Calculated results with some random noise added

Task: estimate the approximate HSE06 result for H hopping between interstitial positions in diamond-cubic elemental silicon (1+ charge state).
Answer: three-dimensional migration energy 0 eV

Task: estimate the approximate HSE06 result for F replacing O neighboring an interstitial F atom in m-zirconium(IV) oxide (remark: F_O–F_i can rearrange into a lower defect; the host may rearrange around F_i(0); F_i can rearrange into a lower defect).
Answer: E_bind for F(O)^{+} + F(i)^{0} → (F(O)–F(i))^{+} (energy released on pairing) 0.25 eV

Q: What does approximate HSE06 give for Ti on Al's site next to Zr on Al's site in wurtzite AlN (P63mc)?
A: The E_bind for neutral pair from neutral constituents (energy released on pairing) is 0.64 eV.

Task: estimate the approximate HSE06 result for Mg replacing Hf neighboring Ta replacing Hf in o-hafnium(IV) oxide (#29) (remark: the host may rearrange around Mg_Hf–Ta_Hf(+2); a lower state of Mg_Hf–Ta_Hf(+2) may be missing; the host may rearrange around Mg_Hf(+1)).
Answer: E_bind for Mg(Hf)^{+} + Ta(Hf)^{+} → (Mg(Hf)–Ta(Hf))^{2+} (energy released on pairing) 0.54 eV

Task: estimate the approximate HSE06 result for B replacing C neighboring a Si vacancy defect in 4H-carborundum (#186) (remark: B_C–v_Si(-2) can rearrange into a lower defect; B_C–v_Si can rearrange into a lower defect; v_Si can rearrange into a lower defect).
Answer: E_bind for B(C)^{-} + Vac(Si)^{-} → (B(C)–Vac(Si))^{2-} (energy released on pairing) 0.28 eV

Q: What does approximate HSE06 give for F on O's site next to a vacancy of Si in Si2N2O (Cmc21) (remark: F_O–v_Si(-3) may not be converged)?
A: The ε(2-/3-) − E_v is 4.12 eV.

Task: estimate the approximate HSE06 result for an interstitial Cu atom in alpha-aluminum(III) oxide (remark: the host may rearrange around Cu_i(-1)).
Answer: ε(+/-) − E_v 7.21 eV

Q: What does approximate HSE06 give for F on O's site next to a vacancy of Y in cubic Y2O3 (Ia-3) (remark: the host may rearrange around F_O–v_Y(+1))?
A: The E_c − ε(+/2-) is 4.3 eV.

Task: estimate the approximate r2SCAN result for diffusion of C-site N via C vacancies in rock salt titanium(IV) carbide.
Answer: three-dimensional migration energy 3.75 eV

Task: estimate the approximate HSE06 result for Mg replacing Hf neighboring an interstitial H atom in ordered Hf0.5Zr0.5O2 (#7) (long-range-ordered alloy).
Answer: E_bind for Mg(Hf)^{2-} + H(i)^{-} → (Mg(Hf)–H(i))^{3-} (energy released on pairing) 0 eV

Task: estimate the approximate HSE06 result for Sc on Ga's site next to interstitial F in wurtzite GaN (P63mc) (remark: Sc_Ga–F_i can rearrange into a lower defect; F_i can rearrange into a lower defect).
Answer: E_bind for neutral pair from neutral constituents (energy released on pairing) 0.95 eV

Q: What does approximate HSE06 give for In on Zn's site next to a vacancy of Se in zinc-blende ZnSe (F-43m)?
A: The ε(3+/+) − E_v is -0.17 eV.

Q: What does approximate HSE06 give for C on N's site next to Si on B's site in BN (F-43m)?
A: The E_bind for Fermi energy at the valence band edge (energy released on pairing) is -0.27 eV.

Task: estimate the approximate HSE06 result for Li replacing Ga neighboring Ti replacing Ga in beta-gallium sesquioxide (#12).
Answer: ε(0/-) − E_v 1.59 eV

Task: estimate the approximate HSE06 result for a vacancy of O next to a vacancy of Si in HfSiO4 (I41/amd) (remark: the host may rearrange around v_O–v_Si(-4); v_O–v_Si(-4) may not be converged; v_O–v_Si can rearrange into a lower defect; some electrons of v_O(-3) may be the host's own; v_Si(-4) may not be converged; v_Si can rearrange into a lower defect).
Answer: E_bind for Fermi energy at the conduction band edge (energy released on pairing) -3.11 eV

Task: estimate the approximate HSE06 result for Al on Sc's site next to F on O's site in cubic Sc2O3 (Ia-3).
Answer: E_bind for neutral pair from neutral constituents (energy released on pairing) -0.09 eV

Q: What does approximate HSE06 give for C replacing O neighboring W replacing In in bixbyite diindium trioxide (remark: C_O–W_In(+7) has rearranged away from the named sites; the host may rearrange around C_O–W_In(+7); C_O–W_In(+7) may not be converged; C_O–W_In(+6) has rearranged away from the named sites; the host may rearrange around C_O–W_In(+6); C_O–W_In(+6) may not be converged; a level of C_O–W_In may be missing)?
A: The ε(7+/6+) − E_v is 1.03 eV.

Task: estimate the approximate HSE06 result for Se replacing S neighboring Ti replacing Mo in 2H-moly disulfide.
Answer: E_bind for Se(S)^{0} + Ti(Mo)^{-} → (Se(S)–Ti(Mo))^{-} (energy released on pairing) -0.13 eV

Task: estimate the approximate HSE06 result for N replacing O in periclase (magnesium monoxide).
Answer: ε(+/0) − E_v 1.29 eV

Q: What does approximate r2SCAN give for Mn hopping between interstitial positions in zinc blende boron monoarsenide (1+ charge state, unpaired electrons: 4)?
A: The three-dimensional migration energy is 1.53 eV.

Task: estimate the approximate HSE06 result for As on Ge's site next to N on O's site in rutile GeO2 (P42/mnm) (remark: As_Ge–N_O(+4) has rearranged away from the named sites; As_Ge–N_O(+4) may not be converged).
Answer: ε(4+/+) − E_v 0.55 eV

Q: What does approximate HSE06 give for Al on Si's site next to Al on Si's site in α-quartz SiO2 (P3221)?
A: The E_bind for Al(Si)^{0} + Al(Si)^{+} → (Al(Si)–Al(Si))^{+} (energy released on pairing) is 0.57 eV.

Q: What does approximate HSE06 give for N replacing S neighboring a W vacancy defect in 2H-tungsten(IV) sulfide (remark: N_S–v_W(-3) may not be converged)?
A: The ε(2-/3-) − E_v is 1.4 eV.

Task: estimate the approximate HSE06 result for Si replacing As neighboring a Ga vacancy defect in zinc blende gallium monoarsenide (remark: Si_As–v_Ga(0) can rearrange into a lower defect; Si_As–v_Ga can rearrange into a lower defect; v_Ga can rearrange into a lower defect).
Answer: E_bind for Si(As)^{-} + Vac(Ga)^{0} + h⁺ → (Si(As)–Vac(Ga))^{0} (energy released on pairing) 1.13 eV